Estimated by a model fitted to DFT

Ag₂F(011̄1) on top of PtSi(100)
functional: ML-r2SCAN+rVV10
ideal work of separation (W_sep): 2 J/m²

TaNi₃(001) on top of cubic C(111)
functional: ML-r2SCAN+rVV10
remark: this method failed a lab check: work of separation
ideal work of separation (W_sep): 5.1 J/m²

NbB(010) on top of Cu₃Al(001)
functional: ML-r2SCAN+rVV10
ideal work of separation (W_sep): 3.8 J/m²

Pm-3m LaB6(111) on Fm-3m BaTe(100)
functional: ML-r2SCAN+rVV10
remark: this method failed a lab check: work of separation
ideal work of separation (W_sep): 0.7 J/m²

PtSi(101) on top of LiPd(101̄1)
functional: ML-r2SCAN+rVV10
ideal work of separation (W_sep): 2.6 J/m²

P63/mmc PtSn(10-10) on P4/nmm WO3(001)
functional: ML-r2SCAN+rVV10
remark: this method failed a lab check: work of separation
ideal work of separation (W_sep): 0.6 J/m²

CuAu(001) on top of NbFeSb(100)
functional: ML-r2SCAN+rVV10
remark: this method failed a lab check: work of separation
ideal work of separation (W_sep): 2.9 J/m²

W₂B(001) on top of Sr₄As₂O(001)
functional: ML-r2SCAN+rVV10
remark: this method failed a lab check: work of separation
ideal work of separation (W_sep): 1.5 J/m²

Os(0001) on top of Ni₃Si(100)
functional: ML-r2SCAN+rVV10
ideal work of separation (W_sep): 5.8 J/m²

Pd(110) on top of Sb₂S₃(100)
functional: ML-r2SCAN+rVV10
remark: this method failed a lab check: work of separation
ideal work of separation (W_sep): 2.2 J/m²

P6/mmm ThNi2(10-10) on I41/amd YSi2(103)
functional: ML-r2SCAN+rVV10
ideal work of separation (W_sep): 3.5 J/m²

AgMg(110) on TiSi2(010) (C54 structure)
functional: ML-r2SCAN+rVV10
remark: this method has passed no lab check, and failed one on pairs that react
separation work: 2 J/m²